Surrogate-model predictions

P63/mmc Os(0001) on R-3m Bi3Se4(0001) by estimated r2SCAN+rVV10 -> W_sep 2.3 J/m2
CuZn (110) bonded to Mg-terminated MgB2 (0001) by estimated r2SCAN+rVV10 (remark: this method has passed no lab check, and failed one on pairs that react) -> W_sep 2.43 J/m2
P4/nmm SnO(001) on R-3c InF3(11-20) by estimated r2SCAN+rVV10 -> W_sep 0.7 J/m2
Ni3Ge (110) (Pm-3m) on top of In (001) (I4/mmm) by estimated r2SCAN+rVV10 -> W_sep 3.09 J/m2
Sr (001) bonded to WB (110) by estimated r2SCAN+rVV10 (remark: this method has passed no lab check, and failed one on pairs that react) -> W_sep 1.94 J/m2
Ti5Te4 (110) (I4/m) on top of PdGe (011) (Pnma) by estimated r2SCAN+rVV10 -> W_sep 0.97 J/m2
ThN (100) (Fm-3m) on top of CdO (100) (Fm-3m) by estimated r2SCAN+rVV10 (remark: this method failed a lab check: work of separation) -> W_sep 2.56 J/m2
NdHg (111) (Pm-3m) on top of BiOCl (001) (P4/nmm) by estimated r2SCAN+rVV10 (remark: this method failed a lab check: work of separation) -> W_sep 1.1 J/m2
Im-3m Ta(110) on I4/m Ta4N5(001) by estimated r2SCAN+rVV10 -> W_sep 3.4 J/m2
Ta2B (211) (I4/mcm) on top of LiI (100) (Fm-3m) by estimated r2SCAN+rVV10 (remark: this method failed a lab check: work of separation) -> W_sep 0.84 J/m2
GdTaO4 (010) (P2/c) on top of GdNbO4 (010) (C2/c) by estimated r2SCAN+rVV10 -> W_sep 2.02 J/m2
YB2 (10-11) (P6/mmm) on top of Er (0001) (P63/mmc) by estimated r2SCAN+rVV10 -> W_sep 2.66 J/m2
Al5C3N (0001) (P63/mmc) on top of Ba2CaWO6 (101) (I4/m) by estimated r2SCAN+rVV10 -> W_sep 1.05 J/m2
Fm-3m LaH2(111) on P63/mmc Zn(0001) by estimated r2SCAN+rVV10 -> W_sep 1.46 J/m2
P6422 TaSi2(0001) on P63/mmc Re(0001) by estimated r2SCAN+rVV10 -> W_sep 5.69 J/m2
Fd-3m SrPd2(111) on P63/mmc Zr3Al3C5(0001) by estimated r2SCAN+rVV10 -> W_sep 2.43 J/m2
Sc2C (0001) (P-3m1) on top of Ag2SO4 (001) (Fddd) by estimated r2SCAN+rVV10 (remark: this method failed a lab check: work of separation) -> W_sep 2.97 J/m2
ZrGe (110) (Pnma) on top of SiS2 (010) (Ibam) by estimated r2SCAN+rVV10 (remark: this method failed a lab check: work of separation) -> W_sep 0.5 J/m2
TiN (001) bonded to LaB6 (111) by estimated r2SCAN+rVV10 (remark: this method has passed no lab check, and failed one on pairs that react) -> W_sep 0.96 J/m2
FeCo (110) (Pm-3m) on top of Er (0001) (P63/mmc) by estimated r2SCAN+rVV10 -> W_sep 3.66 J/m2
Mo3Ga (110) (Pm-3n) on top of Pt3Ge2 (100) (Pnma) by estimated r2SCAN+rVV10 -> W_sep 4.29 J/m2
Cu3Au (111) bonded to PbWO4 (001) by estimated r2SCAN+rVV10 (remark: this method failed a lab check: a work of adhesion's change between two substrates) -> W_sep 0.74 J/m2
CoAl (110) (Pm-3m) on top of SrNb2O6 (010) (P21/c) by estimated r2SCAN+rVV10 (remark: this method failed a lab check: work of separation) -> W_sep 1.22 J/m2
YbSi2 (11-21) (P6/mmm) on top of Ta (110) (Im-3m) by estimated r2SCAN+rVV10 -> W_sep 3.7 J/m2